Estimates for ideal, clean interfaces

tetragonal MoO2 (100) deposited on ScSe (100) was studied in ML-predicted r²SCAN+rVV10, where its work of separation equals 1.9 J/m².
Within ML-predicted r²SCAN+rVV10, Xe (110) deposited on tetragonal HfO2 (101) is found to have a work of separation of 0.2 J/m².
Within ML-predicted r²SCAN+rVV10, HoTl (110) deposited on Nb3Si (110) is found to have a work of separation of 3 J/m².
CaTi2O4 (010) deposited on TaP (101) was studied in ML-predicted r²SCAN+rVV10, where its work of separation equals 2 J/m².
VTc (110) deposited on Fe3O4 (110) was studied in ML-predicted r²SCAN+rVV10, where its work of separation equals 3.7 J/m².
Within ML-predicted r²SCAN+rVV10, RuAl (110) deposited on TiGe2 (010) is found to have a work of separation of 3.4 J/m².
Within ML-predicted r²SCAN+rVV10, LaB6 (111) deposited on CsCuO (010) (remark: this method failed a lab check: work of separation) is found to have a work of separation of 1 J/m².
Within ML-predicted r²SCAN+rVV10, TaB (010) deposited on KCl (110) (remark: this method failed a lab check: work of separation) is found to have a work of separation of 0.6 J/m².
cubic ZnS (111)A deposited on SbI3 (0001) was studied in ML-predicted r²SCAN+rVV10, where its work of separation equals 0.3 J/m².
Y2BiO2 (001) deposited on Ba3Nb2O8 (01-12) was studied in ML-predicted r²SCAN+rVV10 (remark: this method failed a lab check: work of separation), where its work of separation equals 1.1 J/m².
Within ML-predicted r²SCAN+rVV10, P63/mmc Cd(10-10) on P63mc AlN(11-20) (remark: this method failed a lab check: work of separation) is found to have a work of separation of 0.9 J/m².
TmIn3 (110) deposited on Lu2SiO5 (20-1) was studied in ML-predicted r²SCAN+rVV10 (remark: this method failed a lab check: work of separation), where its work of separation equals 1.3 J/m².
Within ML-predicted r²SCAN+rVV10, Pnma PtSi(011) on P21/c Pb2O3(10-2) (remark: this method failed a lab check: work of separation) is found to have a work of separation of 2.6 J/m².
Within ML-predicted r²SCAN+rVV10, Sn (101) deposited on ZrSi (010) is found to have a work of separation of 1.6 J/m².
Ag (110) deposited on LiZnP (110) was studied in ML-predicted r²SCAN+rVV10 (remark: this method failed a lab check: work of separation), where its work of separation equals 1.4 J/m².
PtSi (100) deposited on Os (0001) was studied in ML-predicted r²SCAN+rVV10, where its work of separation equals 4.1 J/m².
Fe (110) deposited on HgF2 (110) was studied in ML-predicted r²SCAN+rVV10 (remark: this method failed a lab check: work of separation), where its work of separation equals 2.6 J/m².
Th (110) deposited on RuP2 (101) was studied in ML-predicted r²SCAN+rVV10 (remark: this method failed a lab check: work of separation), where its work of separation equals 3.4 J/m².
Within ML-predicted r²SCAN+rVV10, Ta2C (0001) deposited on GaAs (100) (remark: this method failed a lab check: work of separation) is found to have a work of separation of 3.1 J/m².
TaTe2 (20-1) deposited on K2Te (111) was studied in ML-predicted r²SCAN+rVV10 (remark: this method failed a lab check: work of separation), where its work of separation equals 0.3 J/m².
Within ML-predicted r²SCAN+rVV10, LaSe (100) deposited on Tl (10-10) is found to have a work of separation of 0.9 J/m².
Within ML-predicted r²SCAN+rVV10, Co2MnAl (110) deposited on SrPd2 (111) is found to have a work of separation of 2.3 J/m².
Within ML-predicted r²SCAN+rVV10, V3Sb (110) deposited on SrCl2 (110) (remark: this method failed a lab check: work of separation) is found to have a work of separation of 1.1 J/m².